Properties predicted by machine learning for known or invented materials (not calculations).

compound; symmetry; functional; result
ZrPdCuSi; F4̄3m; ML-r2SCAN; elastic constant (C11) 177 GPa
BiNaTi₂S₈; I4̄; ML-r2SCAN+U; hole mass (in the ab plane) 1.2 m_e
BaIr₂SnSb; P2₁/m; ML-r2SCAN; interband ε2 (0.75 eV) 43
Ba₂Au₂InGe; P6̄m2; ML-r2SCAN+rVV10; formation energy with spin-orbit coupling -0.7 eV/atom
Mg₈MnZn₂₄Ir₃; Pm; ML-r2SCAN; elastic constant (C13) 57 GPa
Tm₃Rh₃Ca₈; Immm; ML-r2SCAN; bulk over shear modulus 2.1
BiC₃N₃H₆O₆; P1̄; ML-r2SCAN+rVV10 shifted to the HSE06 gap; refractive index at 589 nm 1.8
Ta₃Zn₆Ag₄Sn₂Pt; I4mm; ML-r2SCAN; density 11 g/cm³